Estimates, from a fitted model

# ML-estimated Debye θ [K]; ML-estimated bulk modulus B [GPa]
TiRhSi3, 490 150
Co0.3Pt0.7, 290 250
AlTi2C0.82N0.18, 700 150
NiLiS2, 330 52
Cd3PrAs3, 230 56
PtCr2Ho, 260 120
AgZrSb2, 260 90
Ag3Tl2, 140 59
Rh6AlSiC4, 400 230
LaNi13, 400 160
Ir2TaSi2, 260 240
CoLuGe [No. 62], 320 120
K2NdAs2, 210 29
OsSm, 200 120
Pt2TaB2, 270 280
LuGePd2, 240 130